Estimates for ideal, clean interfaces

Task: estimate the ML-estimated r²SCAN+rVV10 result for CaGeN2(100) [I-42d] deposited on BaMg2P2(10-11) [P-3m1].
Answer: work of separation W_sep 1.33 J/m2

Q: What does ML-estimated r²SCAN+rVV10 give for PrPt2(100) [Fd-3m] deposited on MgIn2S4(100) [Fd-3m] (remark: this method failed a lab check: work of separation)?
A: The work of separation W_sep is 2.62 J/m2.

Task: estimate the ML-estimated r²SCAN+rVV10 result for LaCu2(10-10) [P6/mmm] deposited on InP(110) [F-43m] (remark: this method failed a lab check: work of separation).
Answer: work of separation W_sep 2.09 J/m2

Task: estimate the ML-estimated r²SCAN+rVV10 result for Fd-3m ScNi2(111) on R-3m RbYS2(0001) (remark: this method failed a lab check: work of separation).
Answer: work of separation W_sep 0.34 J/m2

Task: estimate the ML-estimated r²SCAN+rVV10 result for P4132 Ta3Al2C(100) on I4/mmm CaO2(001) (remark: this method failed a lab check: work of separation).
Answer: work of separation W_sep 6.91 J/m2

Q: What does ML-estimated r²SCAN+rVV10 give for LiNbO2(0001) [P6_3/mmc] deposited on YOF(0001) [R-3m]?
A: The work of separation W_sep is 0.6 J/m2.

Task: estimate the ML-estimated r²SCAN+rVV10 result for Cmcm YGe3(021) on R-3m LiPb(10-11).
Answer: work of separation W_sep 1.31 J/m2

Task: estimate the ML-estimated r²SCAN+rVV10 result for YSe(100) [Fm-3m] deposited on BaZnOS(010) [Cmcm] (remark: this method failed a lab check: work of separation).
Answer: work of separation W_sep 0.66 J/m2

Q: What does ML-estimated r²SCAN+rVV10 give for Pm-3m Ti3AlC(111) on P63/m Si3N4(10-10) (remark: this method failed a lab check: work of separation)?
A: The work of separation W_sep is 3.51 J/m2.

Q: What does ML-estimated r²SCAN+rVV10 give for Be(0001) on Si-ended RuSi(111) (caesium chloride structure) (remark: this method has passed no lab check, and failed one on pairs that react)?
A: The work of separation W_sep is 2.65 J/m2.

Q: What does ML-estimated r²SCAN+rVV10 give for R32 Ni3S2(10-11) on Pnnm NiSb2(101)?
A: The work of separation W_sep is 0.98 J/m2.

Task: estimate the ML-estimated r²SCAN+rVV10 result for TiAl3(001) [I4/mmm] deposited on Mo2B(211) [I4/mcm].
Answer: work of separation W_sep 4.2 J/m2

Task: estimate the ML-estimated r²SCAN+rVV10 result for Co(100) [Fm-3m] deposited on NdHg(110) [Pm-3m].
Answer: work of separation W_sep 2.9 J/m2

Q: What does ML-estimated r²SCAN+rVV10 give for YGe3(010) [Cmcm] deposited on Ca(100) [Fm-3m]?
A: The work of separation W_sep is 2.83 J/m2.

Q: What does ML-estimated r²SCAN+rVV10 give for Hf(0001) on ZnTiO3(10−14) (ilmenite structure) (remark: this method failed a lab check: a work of adhesion's change between two substrates)?
A: The work of separation W_sep is 2.86 J/m2.

Q: What does ML-estimated r²SCAN+rVV10 give for Pm-3m RuAl(100) on Fd-3m YPt2(110)?
A: The work of separation W_sep is 3.82 J/m2.